Estimates for ideal, clean interfaces

Mo<sub>5</sub>Si<sub>3</sub>(100) [I4/mcm]/SrGd<sub>2</sub>O<sub>4</sub>(001) [Pnma] stack / ML-r2SCAN+rVV10 (remark: this method failed a lab check: work of separation) / work of separation: 1.5 J/m²
Au(111) [Fm-3m]/SrCO<sub>3</sub>(001) [Pnma] stack / ML-r2SCAN+rVV10 (remark: this method failed a lab check: work of separation) / work of separation: 0.5 J/m²
AcOCl(001) [P4/nmm]/BaHCl(101) [P4/nmm] stack / ML-r2SCAN+rVV10 / work of separation: 0.6 J/m²
Fe(110) [Im-3m]/Ti<sub>3</sub>AlC(100) [Pm-3m] stack / ML-r2SCAN+rVV10 / work of separation: 4.4 J/m²
Pm-3n Mo3Si(111) on R-3m BaSiF6(11-20) / ML-r2SCAN+rVV10 (remark: this method failed a lab check: work of separation) / work of separation: 0.6 J/m²
Ag(111) on N-ended Ta2N(0001) (ε-Fe2N structure) / ML-r2SCAN+rVV10 (remark: this method has passed no lab check, and failed one on pairs that react) / work of separation: 1.3 J/m²
Sr(001) on an orthorhombic perovskite-structured LaScO<sub>3</sub>(001) substrate / ML-r2SCAN+rVV10 (remark: this method failed a lab check: a work of adhesion's change between two substrates) / work of separation: 0.8 J/m²
P63/mmc Ti3AlC2(0001) on Pna21 ZnGeN2(100) / ML-r2SCAN+rVV10 (remark: this method failed a lab check: work of separation) / work of separation: 4.2 J/m²
GaAs(100) [F-43m]/SrTiO<sub>3</sub>(110) [Pm-3m] stack / ML-r2SCAN+rVV10 / work of separation: 0.8 J/m²
CaTi<sub>2</sub>O<sub>4</sub>(001) [Cmcm]/CuCrO<sub>2</sub>(11-20) [R-3m] stack / ML-r2SCAN+rVV10 (remark: this method failed a lab check: work of separation) / work of separation: 2.6 J/m²
ScRh<sub>3</sub>(100) [Pm-3m]/Ca<sub>4</sub>Sb<sub>2</sub>O(001) [I4/mmm] stack / ML-r2SCAN+rVV10 (remark: this method failed a lab check: work of separation) / work of separation: 1.9 J/m²
Ni(100) [Fm-3m]/CaWO<sub>4</sub>(001) [I4<sub>1</sub>/a] stack / ML-r2SCAN+rVV10 (remark: this method failed a lab check: work of separation) / work of separation: 1.2 J/m²